I4/mmm TiAl3(112) on I-42m Cu2ZnSiTe4(001); ML-r2SCAN+rVV10 with HSE06 band edges (remark: this method failed a lab check); n-type SBH 0.40 eV
Gd2Pd2In(210) surface (space group P4/mbm); ML-PBEsol; surface energy 1.23 J/m²
Ba4SbP2(103) surface (space group I-42d); ML-r2SCAN; surface energy 0.47 J/m²
HgxCd1−xS (x = 0.4375)/Al0.375Ga0.625As0.5625Sb0.4375 heterojunction, (001) orientation, at the in-plane lattice constant of AlSb; ML-HSE06 + SOC (remark: this method failed a lab check); CBM of the second layer relative to the first layer 0.82 eV
largely disordered TaAl on amorphous HfO2; ML-r2SCAN (remark: a learned potential made the glass); unrelaxed W_sep 2.85 J/m²
YScAl2O6 (space group I41/a); ML-r2SCAN; bulk modulus B 184 GPa
Fe3Si on diamond(110); ML-r2SCAN with HSE06 band edges (remark: this method failed a lab check); n-type SBH 4.21 eV
ZnS(110) (F-43m)/Cu3Au(110) (Pm-3m) stack, lattice match 3; ML-r2SCAN+rVV10 (remark: this method failed a lab check); W_sep 1.43 J/m²
SrPdTeO6 (space group P312); ML-HSE06; predicted bandgap 3.54 eV
a-SiO2/a-HfO2 interface with PO_x interlayer (P dose 3.6×10¹⁴ cm⁻²); ML-r2SCAN (remark: a learned potential made the glass; this method failed a lab check; the HfO2 is largely crystalline); threshold voltage shift -0.478 V
IrTc on amorphous Al2O3; ML-r2SCAN (remark: a learned potential made the glass; this method failed a lab check); metal gate effective work function 4.60 eV
amorphous HfO2-BaO (42 mol% BaO, balance HfO2); ML-r2SCAN+rVV10 (remark: a learned potential made the glass); elastic modulus 74 GPa